Machine-learning estimates for real and hypothetical materials:

Within ML-r²SCAN with HSE06 band edges, the Au2Bi/ZnS(110) contact (remark: this method failed a lab check) is found to have an n-type Schottky barrier height of 1.7 eV.
Within ML-r2SCAN meta-GGA, the (001) surface of BiCrO4F [C2/m] (from the bulk band edges) is found to have a VBM depth below vacuum of 8.4 eV.
Within ML-r2SCAN meta-GGA, La2Co2In [Cmmm, orthorhombic] is found to have a free-carrier plasma frequency of 2.8 eV.
Within ML-r²SCAN+rVV10, I-42d AgInSe2(110) covered by Fm-3m NiSi2(110) (remark: this method failed a lab check) is found to have an interfacial work of separation of 0.9 J/m2.
Within ML-r2SCAN meta-GGA, SrHfZn4 [P6/mmm, hexagonal] is found to have a predicted bandgap of 0.0 eV.
Within ML-r2SCAN meta-GGA, ThIrGa [P-62m, hexagonal] is found to have an electrical resistivity at 300 K of 45 micro-ohm cm.
Within ML-r2SCAN meta-GGA, ZrTa2Mo [Immm, orthorhombic] is found to have a predicted bandgap of 0.0 eV.
LiMo6Br13 [P-1, triclinic] was studied in ML-r²SCAN+U, where its hole effective mass equals 11 m_0.